Estimated by a model fitted to DFT

| Formula | Symmetry | Case | Functional | Remark | Result |
|---|---|---|---|---|---|
| rhombohedral LaAlO3 | R-3c | Zn–F defect pair (Zn_La–F_O) | estimated HSE06 | - | E_bind (> 0 is attractive) for n-type limit, EF = Ec 0.78 eV |
| cubic Y2O3 | Ia-3 | S on O's site next to interstitial Li | ML-HSE06 | - | E_bind (> 0 is attractive) for neutral pair from neutral constituents 0.3 eV |
| monoclinic HfO2 | P21/c | Cu–Al defect pair (Cu_i–Al_Hf) | estimated HSE06 | - | E_bind (> 0 is attractive) for Al_Hf^{×} + Cu_i^{••} → (Al_Hf–Cu_i)^{••} 1.5 eV |
| 4H-SiC | P63mc | S on Si's site next to interstitial O | estimated HSE06 | shallow levels aren't counted | transition level ε(+2/0) measured from the VBM 1.19 eV |
| C | Fd-3m | F on C's site next to a vacancy of C | estimated HSE06 | - | E_bind (> 0 is attractive) for neutral pair from neutral constituents 6.41 eV |
| beta-Si3N4 | - | Mn–H defect pair (Mn_i–H_i) | ML-HSE06 | - | E_bind (> 0 is attractive) for H_i^{•} + Mn_i^{•} → (H_i–Mn_i)^{••} -0.19 eV |
| GaN | - | diffusion of interstitial W, net charge 0 | ML-r²SCAN | - | migration barrier 1.52 eV |
| orthorhombic Si2N2O | - | diffusion of interstitial Cr, triply positive | ML-predicted r²SCAN | - | migration barrier 0.75 eV |
| cubic In2O3 | - | Sn–Be defect pair (Sn_In–Be_In) | ML-predicted HSE06 | shallow levels aren't counted | transition level ε(+1/0) measured from the VBM 0.86 eV |
| rhombohedral LiTaO3 | - | diffusion of interstitial Si, net charge 0 | ML-estimated r²SCAN | - | migration barrier 0.99 eV |
| beta-Ga2O3 | - | Na–Li defect pair (Na_Ga–Li_Ga) | ML-HSE06 | - | E_bind (> 0 is attractive) for Li_Ga′ + Na_Ga′′ → (Li_Ga–Na_Ga)′′′ -0.14 eV |
| MgO | Fm-3m | interstitial H next to interstitial Ni | ML-HSE06 | - | E_bind (> 0 is attractive) for H_i^{•} + Ni_i^{•} → (H_i–Ni_i)^{••} -0.21 eV |
| cuprite Cu2O | - | diffusion of interstitial S, doubly positive | ML-estimated r²SCAN | - | migration barrier 0.71 eV |
| wurtzite BeO | - | diffusion of interstitial As, singly negative | surrogate HSE06 | - | migration barrier 1.23 eV |
| zircon-type HfSiO4 | - | Na–Ga defect pair (Na_i–Ga_Si) | estimated HSE06 | shallow levels aren't counted | transition level ε(+1/0) measured from the VBM 0.46 eV |
| monoclinic ZrO2 | - | Zn–Sr defect pair (Zn_Zr–Sr_Zr) | surrogate HSE06 | - | E_bind (> 0 is attractive) for neutral pair from neutral constituents 1.42 eV |
| tetragonal SrTiO3 | I4/mcm | N–In defect pair (N_O–In_Sr) | ML-predicted HSE06 | - | E_bind (> 0 is attractive) for neutral pair from neutral constituents 2.08 eV |
| α-quartz SiO2 | P3221 | Se–S defect pair (Se_O–S_O) | ML-estimated HSE06 | shallow levels aren't counted | transition level ε(+1/0) measured down from the CBM 5.62 eV |
| Si | Fd-3m | Cr migration by the interstitial mechanism, diamond-cubic, charge +2 | estimated r²SCAN | - | migration barrier 0.89 eV |
| zircon-type ZrSiO4 | - | diffusion of interstitial Fe, doubly positive | ML-r²SCAN | - | migration barrier 0.55 eV |
| HfZrO4 | Pc | Mn on Zr's site next to Si on Hf's site, an ordered alloy | ML-HSE06 | shallow levels aren't counted | transition level ε(+3/+2) measured from the VBM 0.73 eV |
| ZnTe | - | diffusion of interstitial Au, singly positive | estimated r²SCAN | - | migration barrier 0.37 eV |
| SnO2 | P42/mnm | As migration by the vacancy mechanism, rutile, on Sn's site, paired with a vacancy of Sn, charge -3 | ML-HSE06 | - | migration barrier 2.9 eV |
| rutile TiO2 | - | vacancy–Li defect pair (V_Ti–Li_Ti) | estimated HSE06 | shallow levels aren't counted | transition level ε(-3/-7) measured from the VBM 1.32 eV |